Read every value below as a machine-learned estimate of what the stated method would give, not as a calculation or measurement. Some random noise has been added.

The short answer is that the estimated r2SCAN separation energy per unit area (after relaxation, impurity kept on the side that minimizes the energy) for a film of RuAl(110) on rhombohedral perovskite-type LaAlO3(10-14) with H at 0.17 monolayer coverage at the interface (remark: not checked against measurements) is about 1.54 J/m2.
The estimated HSE06 result for the neutral-pair binding energy (positive when the pair is more stable than its separate neutral parts) of an extra O atom between lattice sites and C at a site normally held by Ge in adjacent positions in the rutile GeO2 lattice is 1.3 eV.
Based on estimated HSE06, the complex binding energy (sum of the two neutral formation energies minus that of the neutral pair) for a defect pair in θ-Al2O3 with Ge substituting for Al next to Se on the O sublattice is estimated at -1.3 eV.
We report the estimated r2SCAN relaxed separation work (lower of the values for leaving the impurity on the film or on the substrate) for Pt(001) on rutile-type IrO2(110) with Si at a coverage of 0.69 ML trapped beneath the film (remark: not checked against measurements) as about 3.21 J/m2.
Estimated segregation energy (dopant energy at the best interface site minus that inside the semiconductor) for an interstitial Li atom at the plane of contact between Sb and Ge(110) (remark: an idealized interface) (estimated r2SCAN): -0.9 eV.
Estimated HSE06 defect-pair binding energy (all species neutral, positive for attraction) for the nearest-neighbour configuration of the Nb interstitial and one In atom in place of a host Ge atom in SiGe (F-43m): 1.5 eV.
Q: What is the estimated HSE06 pair binding energy (neutral charge states, negative if unbound) for the first-neighbour pair formed by a single Pd interstitial and a single Na atom replacing Hf in HfO2 (Pca21)? A: 6.0 eV.
Result for the Ir(111)/fluorite-type CeO2(111) stack with 3.4 atoms of B per square nanometre between the layers (remark: not checked against measurements), estimated r2SCAN level, relaxed separation work (lower of the values for leaving the impurity on the film or on the substrate): 1.9 J/m².
This section concerns the As_Ge substitutional defect and Cu at a site normally held by Ge on neighbouring sites in SiGe, whose pairing energy (isolated neutral defects minus neutral pair, positive if bound) in estimated HSE06 is 0.54 eV.
Using estimated HSE06, we find that the pair binding energy (energy of the isolated neutral defects minus that of the neutral pair) for the Al_C substitutional defect in the first coordination shell of substitutional B in diamond is 1.7 eV.
When the RuAl(110)/CrB-type TaB(111) boundary decorated with Zr at a dose of 1.4e15 cm^-2 (remark: not checked against measurements) is treated with estimated r2SCAN, the work of separation is about 3.23 J/m².
At the estimated r2SCAN level, the segregation energy (final minus initial energy as the dopant leaves the semiconductor interior for the best interface site) for one Ta atom in an interstitial position at the interface of ScB2 on SiGe(001) (remark: an idealized interface) is -2.52 eV.
